According to ML-r²SCAN+U, a neutral oxygen monovacancy in lithium cadmium yttrium oxide (Li₂CdY₂O₅) (C2/m) has a change of the net moment by a vacancy of 0.001 μB.

At the ML-r²SCAN+rVV10 level, a neutral platinum monovacancy in Ba₂Sr₃Bi₃Pt₃ intermetallic (P1) shows a change of the net moment by a vacancy of 0.002 μB.

At the ML-r²SCAN+rVV10 level, a neutral Tl vacancy in TlAu (P63/mmc) shows a change of the net moment by a vacancy of -0.001 μB.

According to ML-r²SCAN+U, a neutral oxygen monovacancy in ordered PbHf₀.₂Ti₀.₈O₃ (Cm) has a change of the net moment by a vacancy of 0.001 μB.